| Compound | Symmetry | System | Theory | Remark | Result |
|---|---|---|---|---|---|
| (100)-oriented As2BBa2H surface | No. 62 | from the bulk band edges | ML-HSE06 hybrid DFT | - | ionization energy 3.75 eV |
| Al3Mg2N9ScSr3 | No. 11 | - | ML-HSE06 hybrid DFT | - | predicted E_gap 0.10 eV |
| Nb3In on N-terminated diamond(110) | - | - | ML-r2SCAN meta-GGA | - | interface energy per unit area 4.65 J/m^2 |
| amorphous Si47Ti24Al17Co12 oxide | - | - | ML-r²SCAN+rVV10 | a learned potential made the glass | modulus of elasticity in tension 77 GPa |
| W54Mg12B34 amorphous alloy (at.%) | - | - | ML-r2SCAN meta-GGA | a learned potential made the glass; the modulus is about 15% above a fully relaxed glass's | modulus of elasticity in tension 233 GPa |
| a-Al2O3–ZrO2 (52.7 mol% Al2O3, 47.3 mol% ZrO2) | - | - | ML-r2SCAN meta-GGA | a learned potential made the glass | ε(0) 13.1 |
| a-Ta2O5–PbO–Ga2O3 (42.4 mol% Ta2O5, 40 mol% PbO, 17.6 mol% Ga2O3) | - | - | ML-r²SCAN+rVV10 | a learned potential made the glass | modulus of elasticity in tension 64 GPa |
| intermetallic Pt2TiAl | No. 225 | - | ML-PBEsol + SOC | - | bulk resistivity at room temperature 85 μΩ·cm |
| aluminum antimonate | No. 60 | - | ML-r2SCAN meta-GGA | - | direction-averaged phonon thermal conductivity of the isotopically pure crystal at 300 K from the Boltzmann transport equation with r2SCAN 23.9 W/(m·K) |
| NaNb3O8 | C2/c | - | ML-r2SCAN meta-GGA | - | ε(0) 28.3 |
| Ba2Sn | C2/m | (11-1) surface | ML-r2SCAN meta-GGA | - | E_surf 0.43 J/m^2 |
| TaIr3 on top of SiGe(001) | - | - | ML-r2SCAN meta-GGA | - | interface energy per unit area 0.55 J/m^2 |
| crystalline Ti3HfN4 on amorphous Al2O3 | - | - | ML-r2SCAN meta-GGA | a learned potential made the glass; this method failed a lab check | EWF 3.27 eV |
| a-SiO2–Ca3Hf interface | - | - | ML-r2SCAN meta-GGA | a learned potential made the glass | W_sep (unrelaxed) 3.18 J/m^2 |
| a-Y0.8Mg0.2O1.4/Si | - | - | ML-r²SCAN with hybrid band edges | a learned potential made the glass; this method failed a lab check | conduction band offset E_c(insulator) − E_c(semiconductor) 1.69 eV |
| N2NbO2Ta | No. 12 | O vacancy hopping, ion charge: -2, path: the easiest | ML-HSE06 on a learned potential's paths | - | diffusion barrier 0.95 eV |